Surrogate-model predictions for real and hypothetical materials (not calculations)

* β-Al1.5In0.5O3/β-Al1.25In0.5Ga0.25O3 heterojunction, pseudomorphic on β-Al0.25In0.25Ga1.5O3(001): an ML model of a dielectric-dependent hybrid + SOC (remark: this method failed a lab check) Ec(second layer) - Ec(first layer) -0.3 eV
* monoclinic Y8Sn2Ge (C2/m): ML-r2SCAN meta-GGA ΔEf -0.5 eV atom⁻¹